## triclinic YBiB₁₄Se₁₂S₁₂ (space group #1)
ML-DFT (r2SCAN) results
D_calc: 3.63 g/cc

## Ga17Co18Si3Ge4 (space group C2/m)
ML-DFT (r2SCAN) results
D_calc: 8.12 g/cc

## C12H5N5O2S6 (space group P-1)
ML-r2SCAN+rVV10 results
D_calc: 1.85 g/cc

## tetragonal Mg₂Zn₁₀PtAu₇ (space group #112)
ML-DFT (r2SCAN) results
D_calc: 11.7 g/cc